README: all listed values are machine-learned estimates of what the stated method would give and should not be cited as calculations or measurements. Some random noise has been added.

If you need the stepwise interstitial binding energy for an extra Ta atom between lattice sites bound to a dopant-vacancy complex of composition In4V in germanium (remark: all defects neutral), ML-estimated HSE06 gives 1.4 eV.
Evaluating the work of separation (relaxed separated slabs minus the joined interface, per unit area, with the impurity on its preferred side) for the Cr(110)/N-ended TaN(0001) (tungsten carbide structure) junction incorporating O at an areal density of 10.1 nm^-2 (remark: this method has passed no lab check, and failed one on pairs that react) with ML-estimated r2SCAN+rVV10 gives 1.31 J/m2.
Our ML-estimated HSE06 estimate of the defect binding energy (pair and separate parts all uncharged, positive means bound) for germanium with an extra Ag atom between lattice sites sitting right next to a single Ag interstitial is 1.0 eV.
The ML-estimated HSE06 prediction for the pair binding energy of a defect pair in In2O3 (Ia-3) with the Cl-on-O substitution next to the Cl_O substitutional defect (remark: all defects neutral) is -0.31 eV.
For the relaxed separation work of Na(110) on N-ended TaN(11-21) (ε-TaN structure) with Cl impurities at 3.8e14 cm⁻² trapped beneath the film (remark: this method has passed no lab check, and failed one on pairs that react), ML-estimated r2SCAN+rVV10 yields 1.4 J/m².
For reference, the ML-estimated r2SCAN+rVV10 work of separation for an interface holding Si at a dose of 6.0e14 cm^-2 between Ir(111) and Sr-ended SrHfO3(010) (orthorhombic perovskite structure) (remark: this method failed a lab check: a work of adhesion's change between two substrates) is 2.35 J/m2.
For V(110) on Ti5Si3(10-10) (Mn5Si3 structure) with Cl at 9.2 atoms per nm² trapped beneath the film (remark: not checked against measurements), ML-estimated r2SCAN gives the relaxed film-substrate work of separation as 0.0 J/m².
With ML-estimated r2SCAN+rVV10, the work of separation (relaxed separated slabs minus the joined interface, per unit area, with the impurity on its preferred side) for Sn(100) on rutile-type SnO2(101) with an amount of S equivalent to 0.92 ML between them (remark: this method failed a lab check: a work of adhesion's change between two substrates) is 0.91 J/m².
Turning to a substitutional Be atom located at the Si(110)/NiP3 (relaxed from COD 1526484) boundary (remark: an idealized interface), the ML-estimated r2SCAN bulk-to-interface segregation energy amounts to about -2.10 eV.
